Estimates only: a machine-learned model predicted what each named method would give, and no value below is a calculation or measurement. Some random noise has been added.

The short answer is that the surrogate HSE06 hybrid DFT E<sub>b</sub> for neutral defects (> 0 is attractive) for the Sb<sub>C</sub>–Ge<sub>Si</sub> pair in 3C-carborundum is 0.59 eV.
This section concerns the Cd-F pair (CdGe–FO) in rutile GeO2, whose pair binding energy (positive = bound) for neutral defects in surrogate HSE06 hybrid DFT is 3.9 eV.
The surrogate HSE06 hybrid DFT data give the binding energy (cost of moving the two defects far apart, all species neutral) for Sn on the W sublattice and substitutional N on the Se site side by side in monolayer WSe2 as 0.97 eV.
The association energy (neutral defects, positive = bound) for the complex formed by a Si-for-O substitution and an Y-for-Ti substitution (Si_O–Y_Ti) in tetragonal strontium titanate, according to surrogate HSE06 hybrid DFT, is 1.1 eV.
We report the surrogate HSE06 hybrid DFT complex binding energy (energy cost of separating the pair) for neutral pair from neutral constituents for a defect pair of Ag substituting for Zn and Mg substituting for Zn in zinc oxide ZnO as 0.7 eV.
Surrogate HSE06 hybrid DFT | the B–vacancy complex (B_Al–Vac_Al) in B3 AlAs | binding energy for neutral pair from neutral constituents (positive means attraction) | 0.4 eV
Surrogate HSE06 hybrid DFT | the Cr_i–O_i complex in rutile stannic oxide (P42/mnm, tetragonal) | binding energy (positive if they attract) (between neutral defects) | 2.95 eV
